Properties predicted by machine learning

## a-Al₂O₃-ZrO₂-TiO₂-SiO₂ (molar ratio 19.8:39.5:22.8:18)
ML-r2SCAN+rVV10 results
remark: a learned potential made the glass
ΔE_form: -3.3 eV atom⁻¹